ML-DFT (r2SCAN) gives Sc3BeCrS7 (P6_3, no. 173) a C44 of 46.5 GPa.